Calculated results with some random noise added

1. 4H-SiC, B substituting for Si next to interstitial C: approximate HSE06 binding energy (attraction positive) for B_Si(-1) + C_i(+1) → B_Si–C_i(0) 3.28 eV
2. α-quartz SiO2 (space group P3221), carbon at an oxygen site next to carbon in place of one oxygen atom: approximate HSE06 binding energy for E_F pinned at mid-gap 4.59 eV
3. α-Al2O3, Ca replacing an Al atom beside Ca replacing an Al atom: approximate HSE06 binding energy of the pair in charge state -1 0.24 eV
4. HfZrO4 (space group Pc), substitutional Si on the Hf site adjacent to one La atom in place of a host Zr atom, an ordered alloy: approximate HSE06 binding energy (positive if they attract) (between neutral defects) 0.78 eV
5. tungstenite (WS2) (space group P63/mmc), chlorine at a sulfur site next to a V_S vacancy: approximate HSE06 pair binding energy (Cl_S(+1) + v_S(0) → Cl_S–v_S(+1)) 0.17 eV
6. wurtzite GaN (space group P63mc), Sn on the Ga site next to the N vacancy: approximate HSE06 binding energy for E_F pinned at the valence band's top -0.49 eV
7. InGaZnO4 (space group P2/m), Li on Zn's site next to Sn on Ga's site, an ordered alloy: approximate HSE06 binding energy (positive if they attract) (between neutral defects) 3.06 eV
8. wurtzite ZnO (space group P63mc), Cl on O's site next to Cl on O's site: approximate HSE06 fixed-charge binding energy (q = +2) -0.32 eV